Estimated by a model fitted to DFT

## 2H-MoS2, C_S substitution beside As on the S site
ML-predicted HSE06 results
remark: shallow levels aren't counted
transition level for -1/-2 relative to the VBM: 1.3 eV

## diamond cubic Si (Fd-3m), complex of iron at a silicon site and interstitial copper
ML-HSE06 results
binding energy for all-neutral constituents: 0.57 eV

## bulk 2H-WSe2, Nb_W substitution next to titanium substituting for tungsten
estimated HSE06 results
remark: shallow levels aren't counted
position of the 0/-1 level above the VBM: 0.13 eV

## Cu2O (Pn-3m), one Hf atom in place of a host Cu atom as a nearest neighbour of substitutional Na on the Cu site
ML-HSE06 results
remark: shallow levels aren't counted
transition level above valence band (0/-1): 2.01 eV